{"compound": "Pd5Cu2Si", "space_group": "Pbam", "method": "ML-DFT (r2SCAN)", "density of states at the Fermi level [per eV per atom]": 0.30}
{"compound": "Au3Cu2Sc2", "space_group": "R-3m", "method": "ML-DFT (r2SCAN)", "633 nm reflectance [%]": 56}